Surrogate-model predictions for possibly hypothetical materials (not simulated directly)

Calculations on CaLaCoSnO6 (space group Pc) with ML-r²SCAN+U yield an isochoric specific heat capacity (298 K) of 0.44 kJ/(kg K). With ML-r2SCAN meta-GGA, we obtain for Li2SiTeS2 (space group #36) an isochoric specific heat capacity (298 K) of 0.55 kJ/(kg K). Calculations on La3LuNiS7 (space group #173) with ML-r2SCAN meta-GGA yield an isochoric specific heat capacity (298 K) of 0.32 kJ/(kg K). With ML-r²SCAN+rVV10, we obtain for SrAgBiSe3 (space group #44) an isochoric specific heat capacity (298 K) of 0.23 kJ/(kg K). With ML-r2SCAN meta-GGA, we obtain for CaAgScS3 (space group #11) an isochoric specific heat capacity (298 K) of 0.48 kJ/(kg K). Calculations on BaGa4O7 (space group #31) with ML-r2SCAN meta-GGA yield an isochoric specific heat capacity (298 K) of 0.43 kJ/(kg K). Calculations on Ag2HgGeTe4 (space group #121) with ML-r2SCAN meta-GGA yield an isochoric specific heat capacity (298 K) of 0.19 kJ/(kg K). Calculations on Zr7Si7OsPd14W2 (space group #63) with ML-r2SCAN meta-GGA yield an isochoric specific heat capacity (298 K) of 0.25 kJ/(kg K). With ML-r2SCAN meta-GGA, we obtain for MgSb2O6 (space group #12) an isochoric specific heat capacity (298 K) of 0.44 kJ/(kg K). With ML-r2SCAN meta-GGA, we obtain for GeSn2As4 (space group #121) an isochoric specific heat capacity (298 K) of 0.27 kJ/(kg K). Calculations on KBi4O6Cl (space group #191) with ML-r²SCAN+rVV10 yield an isochoric specific heat capacity (298 K) of 0.25 kJ/(kg K). With ML-r²SCAN+U, we obtain for Ba2Al3CrSiO10 (space group #150) an isochoric specific heat capacity (298 K) of 0.50 kJ/(kg K).